Crystal  Symmetry  Method  v<sub>F</sub>,rms [×10⁵ m/s]
Mn<sub>3</sub>ZnFe<sub>4</sub>AgRh<sub>7</sub>  Pmmm, #47  ML-r2SCAN  5.50
Ca-Ti-Zn-In compound CaTi<sub>4</sub>Zn<sub>4</sub>In  P2/c, #13  ML-r2SCAN  2.51
Ca-Ta-Au-Al compound Ca<sub>2</sub>TaAu<sub>4</sub>Al<sub>3</sub>  P-4m2, #115  ML-r2SCAN  4.01
Ba8Y6Ag5Pd2Rh2  P-3  ML-r2SCAN  2.27
La-Co-Pt compound La<sub>3</sub>CoPt<sub>2</sub>  Pnma, #62  ML-r2SCAN  2.10
Hf-Co-Ir compound Hf<sub>3</sub>Co<sub>2</sub>Ir<sub>4</sub>  P-6, #174  ML-r2SCAN  2.87
Nb-Ir-Pd-Rh compound Nb<sub>9</sub>Ir<sub>9</sub>Pd<sub>2</sub>Rh<sub>4</sub>  I2<sub>1</sub>2<sub>1</sub>2<sub>1</sub>, #24  ML-r2SCAN  3.24
Mg-Ag-Zn compound MgAg<sub>2</sub>Zn<sub>6</sub>  C2/m, #12  ML-r2SCAN  11.9
lanthanum vanadium silver nitride La<sub>2</sub>VAgN  P4/mmm, #123  ML-r2SCAN  4.02
Ti6PdGe  Pm-3  ML-r2SCAN  1.90
La<sub>2</sub>Y<sub>3</sub>V<sub>3</sub>Fe<sub>2</sub>As<sub>10</sub>  P3m1, #156  ML-r2SCAN  2.28
La-Cu-Zn compound LaCu<sub>5</sub>Zn<sub>7</sub>  Imm2, #44  ML-r2SCAN  5.02
Ir-Mn-Sn compound Ir<sub>2</sub>MnSn  P4/mmm, #123  ML-r2SCAN  5.79
Ti-Co-Ga compound TiCo<sub>6</sub>Ga<sub>5</sub>  Cmmm, #65  ML-r2SCAN  4.52
Sr-Cr-Cu compound SrCr<sub>3</sub>Cu<sub>2</sub>  P6/mmm, #191  ML-r2SCAN  3.39
barium rhodium ruthenium oxide Ba<sub>8</sub>Rh<sub>3</sub>RuO<sub>16</sub>  I-4, #82  ML-r2SCAN  1.60
Nb-Ru-Rh-Ga compound NbRuRhGa  I-4m2, #119  ML-r2SCAN  6.85
La-In-Al compound LaInAl  P3m1, #156  ML-r2SCAN  5.20
Sr-Al-Zn-Ga compound Sr<sub>3</sub>Al<sub>4</sub>ZnGa<sub>12</sub>  P3m1, #156  ML-r2SCAN  7.89
Y-Ni-Ga compound Y<sub>2</sub>NiGa<sub>3</sub>  P6/mmm, #191  ML-r2SCAN  4.72
Ti5Cu10Pd6Pt9  P4/mmm  ML-r2SCAN  3.70
Sc-Zr-Co-Ir compound ScZrCoIr  F-43m, #216  ML-r2SCAN  5.42
La5V4Ga3  P-421m  ML-r2SCAN  1.67
gallium zirconium sulfide GaZr<sub>5</sub>S<sub>8</sub>  C2/m, #12  ML-r2SCAN  2.76